# Properties predicted by machine learning for known or invented materials (not simulated directly)

crystal  symmetry  case  functional  E_vac − E_VBM [eV]
Bi2Gd2O11Ta2 (40-1)  No. 5  from the bulk band edges  ML-HSE06  7.15
CaFe3O5 (130)  No. 63  from the bulk band edges  ML-HSE06  4.22
BiLi5Na3Nb3O10 (11-20)  No. 161  from the bulk band edges  ML-HSE06  3.28
BaBr6NaSc (0001)  No. 163  from the bulk band edges  ML-HSE06  8.28